ML estimates for materials that may not exist.

[an ML model of the study of a defect (r2SCAN, against HSE06's band edges, with one trapped carrier's self-interaction removed)] Ti3SnO8 (titanium tin oxide) in P2, Si_i center (remark: further charges may be stable): defect's formation energy in mid-gap, under the growth that favours it = -2.33 eV
[ML-r2SCAN with HSE06 band edges] Nb2O5 (niobium oxide) in C2/m, H_i center, in the growth that favours it most (remark: further charges may be stable): formation energy with Fermi level in mid gap = -0.44 eV
[ML-r2SCAN+rVV10 with HSE06 band edges] ZnGa2Se2S2 in P1, Zn vacancy, in the growth that favours it most (remark: further charges may be stable): formation energy with Fermi level in mid gap = 0.97 eV
[ML-r2SCAN+rVV10 with HSE06 band edges] Ca2BiF (calcium bismuth fluoride) in P21/c, Mg_Bi center, in the growth that favours it most (remark: further charges may be stable): formation energy with Fermi level in mid gap = 1.98 eV
[ML-r2SCAN+rVV10 with HSE06 band edges] GaTe (gallium telluride) in C2/m, F_Te center, in the growth that favours it most (remark: further charges may be stable): formation energy with Fermi level in mid gap = 1.56 eV
[ML-r2SCAN with HSE06 band edges] Be4SeS3 in R3m, Cl_Se center, in the growth that favours it most (remark: further charges may be stable): formation energy with Fermi level in mid gap = 0.44 eV
[ML-r2SCAN with HSE06 band edges] MgNi2Se3 (magnesium nickel selenide) in Cc, C_Se center, in the growth that favours it most (remark: further charges may be stable): formation energy with Fermi level in mid gap = 3.86 eV
[ML-r2SCAN+rVV10 with HSE06 band edges] SnTe (tin telluride) in Pnma, F_Te center, in the growth that favours it most (remark: further charges may be stable): formation energy with Fermi level in mid gap = 1.06 eV
[ML-r2SCAN with HSE06 band edges] Sr5Pt2Se9 in P321, N on Se's site, in the growth that favours it most (remark: further charges may be stable): formation energy with Fermi level in mid gap = 3.87 eV
[ML-r2SCAN+rVV10 with HSE06 band edges] MgAg2SiTe4 in I-42m, Sr_Ag center, in the growth that favours it most (remark: further charges may be stable): formation energy with Fermi level in mid gap = 1.85 eV
[ML-r2SCAN+rVV10 with HSE06 band edges] YAgTe2 (yttrium silver telluride) in P21/c, Y_Te center, in the growth that favours it most (remark: further charges may be stable): formation energy with Fermi level in mid gap = 4.00 eV
[an ML model of the study of a defect (r2SCAN, against HSE06's band edges)] In3AlP4 (indium aluminum phosphide) in P-43m, Mg_In center (remark: further charges may be stable): defect's formation energy in mid-gap, under the growth that favours it = 0.34 eV